Estimated by a model fitted to DFT

- Al₃Sc(111)/CaZrO₃(001): estimated r2SCAN+rVV10 (remark: this method failed a lab check: a work of adhesion's change between two substrates) interfacial cleavage energy 1.3 J/m2
- film of BaHBr(001) (P4/nmm) on GaSe(0001) (P-6m2): estimated r2SCAN+rVV10 work of separation (WoS) 0.2 J/m2
- film of NbB(010) (Cmcm) on Mo₃Te₄(10-11) (R-3): estimated r2SCAN+rVV10 work of separation (WoS) 2.6 J/m2
- film of NiSi(001) (Pnma) on Ga₂O₃(0001) (R-3c): estimated r2SCAN+rVV10 (remark: this method failed a lab check: work of separation) work of separation (WoS) 1.8 J/m2
- I41/amd Sn(101) on P4/nmm LaOF(100): estimated r2SCAN+rVV10 (remark: this method failed a lab check: work of separation) work of separation (WoS) 0.7 J/m2
- film of ZrAl₃(101) (I4/mmm) on Ti₂O(01-11) (P-3m1): estimated r2SCAN+rVV10 work of separation (WoS) 2.6 J/m2
- film of LaCuO₃(11-20) (R-3c) on Cs₂Se₃(010) (Cmc2₁): estimated r2SCAN+rVV10 (remark: this method failed a lab check: work of separation) work of separation (WoS) 0.5 J/m2
- Ta(110) on MgF2(101) (rutile structure): estimated r2SCAN+rVV10 (remark: this method failed a lab check: a work of adhesion's change between two substrates) interfacial cleavage energy 0.9 J/m2